ScHf2C3 (P-3m1)
functional: ML-DFT-r2SCAN
predicted energy band gap: 0.0 eV